Neural-network predictions for known or invented materials

ML-r2SCAN+rVV10 run on triclinic C18H34N4O6 (2-13) surface (#2), from the bulk band edges finished: ionization energy = 5.8 eV
ML-r2SCAN meta-GGA run on monoclinic lanthanum yttrium zinc selenide LaYZnSe4 (10-1) surface (#11), from the bulk band edges finished: ionization energy = 5.2 eV